# Predictions of a model fitted to DFT for possibly hypothetical materials

Crystal; Method; Remark; Young's modulus [GPa]
amorphous Si46B28Y26 oxynitride with 30% N; ML-r2SCAN+rVV10; a learned potential made the glass; 99
amorphous Ge37Se18Ga45; ML-r2SCAN+rVV10; a learned potential made the glass; 74
melt-quenched amorphous (HfO2)0.508(BaO)0.411(La2O3)0.081; ML-r2SCAN+rVV10; a learned potential made the glass; 71
melt-quenched amorphous Si0.73B0.27O0.972N0.596; ML-r2SCAN+rVV10; a learned potential made the glass; 108